| Crystal | Space group | Case | Functional | Remark | Result |
|---|---|---|---|---|---|
| orthorhombic Ba1 Hf1 Se3 | C2221, no. 20 | (1 0 0)-oriented surface, from the bulk band edges | ML-r²SCAN+rVV10 | - | ionization energy 5.37 eV |
| BaSbO2Cl | Cmcm | Ge on Sb's site | ML-hybrid DFT (HSE06) | further charges may be stable | acceptor ionization energy (-1/0) 1.48 eV |
| triclinic Mo1 Na4 Se5 | P1, no. 1 | (1 0 0)-oriented surface | ML-r²SCAN+rVV10 | - | surface energy σ 0.30 J/m2 |
| ε-GaSe(0001) covered by NaF(100) | - | - | ML-r²SCAN+rVV10 with HSE06 band edges | - | VBM of NaF relative to GaSe -3.12 eV |
| HgP6ON10 | C2/m | - | ML-r²SCAN+rVV10 | - | B_0 144 GPa |
| trigonal SiO2(10-10) covered by KAlF4(102) | - | - | ML-r²SCAN+rVV10 with HSE06 band edges | - | VBM of KAlF4 relative to SiO2 -1.08 eV |
| tetragonal N2 Sn1 Zn1 | I-42d, no. 122 | Bi incorporated on the Zn sublattice | ML-hybrid DFT (HSE06) | further charges may be stable | (0/+1) CTL above the VBM 1.19 eV |
| tetragonal In3 Li1 S14 Y6 | P-4m2, no. 115 | - | ML-DFT (r2SCAN) | - | estimated electronic band gap 1.34 eV |
| hexagonal As1 Ba3 O3 Y1 | P63/mmc, no. 194 | K incorporated on the Ba sublattice | ML-DD-RSH-CAM | further charges may be stable | acceptor ionization energy (-1/0) 0.06 eV |
| orthorhombic Ca5 Ga2 P6 | Pbam, no. 55 | Ca on the P site | ML-r²SCAN with HSE06 band edges | further charges may be stable | acceptor ionization energy (-1/0) 0.68 eV |
| orthorhombic Bi2 Cs3 Sc1 | Ibam, no. 72 | - | ML-r²SCAN+rVV10 | - | effective mass of electrons 0.28 m0 |
| monoclinic C3H8ClNO2 | P21/c, no. 14 | - | ML-r²SCAN+rVV10 | - | hole effective mass m_p* 8.0 m0 |